At the ML-r²SCAN level, a neutral V$_{\mathrm{In}}$ center in intermetallic ThAgIn (P6$_{3}$/mmc, no. 194) (In-rich chemical potentials) shows a formation energy of 2.0 eV. According to ML-r²SCAN, intermetallic Ba$_{6}$NiPt (Pmmn, no. 59) has a bulk modulus K of 12 GPa. According to ML-r²SCAN, Sr3Nb4Sn (P4/mmm) has a G of 22 GPa. According to ML-r2SCAN with HSE06 band edges, a H$_{\mathrm{i}}$ center in copper magnesium indium sulfide (CuMg$_{2}$InS$_{4}$) (I$\bar{4}$2m, no. 121) (growth conditions most conducive to defect formation) (remark: further charges may be stable) has a formation energy (E$_{F}$ = E$_{g}$/2) of 1.5 eV. According to ML-r2SCAN+U+rVV10, cadmium manganese bromide (Cd$_{5}$MnBr$_{12}$) (C2/m, no. 12) has a m$_{e}$* of 0.3 mₑ. According to ML-r2SCAN+U, K/O site exchange in potassium lead oxide (K$_{4}$PbO$_{4}$) (P$\bar{1}$, no. 2) (charge: 0) has a formation energy of a close antisite pair of 3.5 eV. At the ML-r2SCAN+U+rVV10 level, chromium tin tantalum oxide (CrSnTaO$_{6}$) (P$\bar{3}$1c, no. 163) (absolute temperature 300 K) shows a monoisotopic lattice thermal conductivity of 16 W m-1 K-1. According to ML-r2SCAN+rVV10, the (01-2) surface of C12H12VBrN8Au (P-1) (from the bulk band edges) has a VBM depth below vacuum of 5.2 eV. At the ML-r²SCAN level, intermetallic CoNi$_{4}$Pt$_{3}$ (C2/m, no. 12) shows a bare plasma frequency ω$_{pl}$ of 5.7 eV. According to ML-r2SCAN+rVV10, a (11$\bar{2}$0)-oriented surface of beryllium cadmium oxide (BeCdO$_{2}$) (R3m, no. 160) (from the bulk band edges) has a VBM depth below vacuum of 5.7 eV. According to ML-HSE06+SOC, the junction between In$_{0.5}$Ga$_{0.5}$As$_{0.75}$P$_{0.25}$ and In$_{0.3125}$Al$_{0.5625}$Ga$_{0.125}$As$_{0.4375}$Sb$_{0.5625}$ grown on InP(001) (remark: this method failed a lab check) has a valence band offset (In$_{0.5}$Ga$_{0.5}$As$_{0.75}$P$_{0.25}$ relative to In$_{0.3125}$Al$_{0.5625}$Ga$_{0.125}$As$_{0.4375}$Sb$_{0.5625}$) of -0.4 eV. According to ML-r²SCAN, Al$_{6}$Au$_{3}$Cu$_{3}$Mg$_{2}$S$_{20}$Ta$_{4}$ (P2$_{1}$/c, no. 14) has a hole mass of 1.5 mₑ. According to ML-r²SCAN, neodymium tantalum tungsten carbide (Nd$_{2}$Ta$_{19}$WC$_{22}$) (P3m1, no. 156) has an electron-phonon resistivity at 300 K of 71 uOhm cm. According to an ML model of a learned potential, amorphous Al97Ta3 oxide has a ρ of 3.2 g/cm^3. According to ML-r²SCAN, intermetallic V$_{2}$Nb$_{3}$Rh$_{4}$ (C2/m, no. 12) has a bare plasma frequency ω$_{pl}$ of 3.3 eV. At the ML-r²SCAN level, intermetallic TiZn$_{10}$Ni$_{3}$Pt$_{8}$ (P2, no. 3) shows a predicted band gap E$_{g}$ of 0.0 eV. According to ML-r2SCAN+rVV10, a (11$\bar{1}$)-oriented surface of sodium zirconium telluride (Na$_{2}$ZrTe$_{3}$) (C2/m, no. 12) (from the bulk band edges) has a VBM depth below vacuum of 4.8 eV. At the ML-r²SCAN level, As$_{5}$Cs$_{3}$O$_{9}$ (C2, no. 5) shows a static ε$_{r}$ of 8. According to ML-r²SCAN, intermetallic Fe$_{5}$RhNi$_{2}$ (I4/mmm, no. 139) has a bare plasma frequency ω$_{pl}$ of 5.7 eV. At the ML-r²SCAN level, an isolated Ni impurity in bct indium metal shows a solution energy relative to the elemental solute of 0.9 eV. At the ML-HSE level, a (11$\bar{1}$)-oriented surface of sodium lithium zinc oxide (NaLiZn$_{3}$O$_{4}$) (Cm, no. 8) (from the bulk band edges) shows a VBM depth below vacuum of 5.8 eV. According to ML-r²SCAN, C$_{2}$HfO$_{11}$Y$_{4}$ (P2$_{1}$/c, no. 14) has a hole mass of 7 mₑ. At the ML-r2SCAN+rVV10 level, tetragonal TaTe$_{4}$(100)/hexagonal MoSe$_{2}$(0001) (remark: this method failed a lab check) shows an interfacial work of separation of 0.3 J m-2. At the ML-r²SCAN level, the (001) surface of Zn2MoO5 (P212121) shows a VBM depth below vacuum of 7.6 eV. At the ML-r2SCAN+rVV10 level, tetragonal Sn(110)/trigonal Ge$_{2}$As$_{2}$Te$_{5}$(0001) (remark: this method failed a lab check) shows an interfacial work of separation of 0.4 J m-2. According to ML-r2SCAN+U, CoO$_{16}$S$_{4}$V$_{3}$ (P1, no. 1) has a bulk modulus K of 64 GPa. At the ML-r2SCAN+U level, Ce$_{2}$NiF$_{10}$·8H$_{2}$O (P2$_{1}$/c, no. 14) shows a G of 17 GPa. At the ML-r2SCAN+rVV10 level, amorphous Si36Na35Se29 (remark: a learned potential made the glass) shows a ρ of 3.1 g/cm^3. According to ML-r2SCAN+rVV10, lithium thallium manganese chloride (LiTlMnCl$_{6}$) (P312, no. 149) has a m$_{e}$* of 0.5 mₑ. According to ML-r2SCAN+rVV10 with HSE06 band edges, the RuAl(110)–NaTaO$_{3}$(120) interface has a Φ$_{Bn}$ of 0.3 eV. According to ML-r2SCAN+rVV10, the (021) surface of RuTeS (Pbca) has a surface energy γ of 1.3 J m-2. At the ML-r2SCAN+rVV10 with HSE06 band edges level, Zr(0001)/single-layer HfSe$_{2}$ (remark: this method failed a lab check) shows a Φ$_{Bn}$ of 0.2 eV.